Machine-learning estimates, not calculations

According to ML-estimated r2SCAN+rVV10, P42/nmc HfO2(001) on a P-31m CdAs2O6(10-10) substrate has a W_sep of 1.47 J/m2. According to ML-estimated r2SCAN+rVV10, Cmcm Pd3Te2(110) on a Pm-3m TiRe(110) substrate has a W_sep of 3.88 J/m2. At the ML-estimated r2SCAN+rVV10 level, P4/mmm NbIr(110) on a P4mm BaTiO3(110) substrate (remark: this method failed a lab check: work of separation) shows a W_sep of 2.18 J/m2. At the ML-estimated r2SCAN+rVV10 level, P63/mcm Hf5Ge3(10-10) on a R-3m Y2C(0001) substrate shows a W_sep of 2.72 J/m2. At the ML-estimated r2SCAN+rVV10 level, Fm-3m Au(111) on a Cmcm ScGe2(010) substrate shows a W_sep of 2.48 J/m2. According to ML-estimated r2SCAN+rVV10, P63/mmc MnSb(10-10) on a Pnma Ca2SiO4(100) substrate (remark: this method failed a lab check: work of separation) has a W_sep of 0.46 J/m2. According to ML-estimated r2SCAN+rVV10, Im-3m Ta(110) on a Pnma Cr3C2(100) substrate has a W_sep of 5.18 J/m2. At the ML-estimated r2SCAN+rVV10 level, Pnma SnSe(100) on P-62m CaAgAs(10-10) shows a W_sep of 0.9 J/m2. At the ML-estimated r2SCAN+rVV10 level, P6422 TaSi2(10-10) on a P63/mcm Hf5Al3N(10-10) substrate shows a W_sep of 3.63 J/m2. At the ML-estimated r2SCAN+rVV10 level, Fm-3m Ir2P(111) on a Cmcm InI(010) substrate (remark: this method failed a lab check: work of separation) shows a W_sep of 1.2 J/m2. At the ML-estimated r2SCAN+rVV10 level, Imm2 Cu2SnTe3(101) on a R-3m PdCoO2(01-12) substrate shows a W_sep of 1.04 J/m2. At the ML-estimated r2SCAN+rVV10 level, Fm-3m LaMg3(110) on a C2/c SrAl4O7(001) substrate (remark: this method failed a lab check: work of separation) shows a W_sep of 1.62 J/m2. According to ML-estimated r2SCAN+rVV10, Fm-3m LaBi(100) on a Pnma LaBO3(101) substrate (remark: this method failed a lab check: work of separation) has a W_sep of 0.66 J/m2. According to ML-estimated r2SCAN+rVV10, Bi(0001) on IrO2(101) (rutile structure) (remark: this method has passed no lab check, and failed one on pairs that react) has a W_sep of 1.08 J/m2. According to ML-estimated r2SCAN+rVV10, Pm-3m ZrIr3(100) on a P63/mmc Ho(10-10) substrate has a W_sep of 4.94 J/m2. According to ML-estimated r2SCAN+rVV10, P63/m Ti3Se4(10-10) on a Pnma ThS2(011) substrate (remark: this method failed a lab check: work of separation) has a W_sep of 1.15 J/m2. According to ML-estimated r2SCAN+rVV10, Im-3m Fe(100) on a Fdd2 Au2O3(110) substrate (remark: this method failed a lab check: work of separation) has a W_sep of 4.62 J/m2. At the ML-estimated r2SCAN+rVV10 level, P63/mmc Sm(0001) on a P4/mmm MnPt(110) substrate shows a W_sep of 3.08 J/m2. According to ML-estimated r2SCAN+rVV10, C2/c Cu6Sn5(100) on an I4/mcm Ta2Ni(101) substrate has a W_sep of 3.6 J/m2. According to ML-estimated r2SCAN+rVV10, Cmcm CaAg(111) on P63/mmc NiAs(10-11) has a W_sep of 2.1 J/m2. At the ML-estimated r2SCAN+rVV10 level, F-43m ZnTe(110) on Fm-3m CsH(110) shows a W_sep of 1.01 J/m2. At the ML-estimated r2SCAN+rVV10 level, Pm-3m YbIn(110) on P42/mnm MgF2(110) (remark: this method failed a lab check: work of separation) shows a W_sep of 0.91 J/m2. At the ML-estimated r2SCAN+rVV10 level, Pb(111) on B-ended YB2(0001) (aluminium diboride structure) (remark: this method has passed no lab check, and failed one on pairs that react) shows a W_sep of 2.25 J/m2. At the ML-estimated r2SCAN+rVV10 level, Pm-3m Ti3AlC(100) on a P-43m Cu3TaSe4(100) substrate (remark: this method failed a lab check: work of separation) shows a W_sep of 1.52 J/m2.